Neural-network predictions for real and hypothetical materials (not calculations)

[ML-r2SCAN+rVV10 with HSE06 band edges] LiBr(100)/LaLuO3(100) heterostructure: barrier height for electrons going from LaLuO3 to LiBr = -0.57 eV